Surrogate-model predictions

Ca₄Bi₂O (001) [I4/mmm] covered by Zn (10-10) [P6₃/mmc] by estimated r2SCAN+rVV10 (remark: this method failed a lab check: work of separation) -> work of interfacial separation 0.88 J m⁻²
Y₂O₃ (110) [Ia-3] covered by TbMg (110) [Pm-3m] by estimated r2SCAN+rVV10 (remark: this method failed a lab check: work of separation) -> work of interfacial separation 1.46 J m⁻²
La (111) on top of MoO₂ (100) (tugarinovite type) by estimated r2SCAN+rVV10 (remark: this method has passed no lab check, and failed one on pairs that react) -> work of separation (WoS) 2.57 J m⁻²
CaPtO₃ (110) [Cmcm] covered by Y₂O₃ (110) [Ia-3] by estimated r2SCAN+rVV10 -> work of interfacial separation 2.09 J m⁻²